Predictions of a model fitted to DFT for possibly hypothetical materials (not first-principles results):

We ran ML-r²SCAN on CaB2SeO6 [R-3] and found that its shear modulus is 55 GPa.

We ran ML-r²SCAN on Th4CoGe8 [Pmm2] and found that its shear modulus is 56 GPa.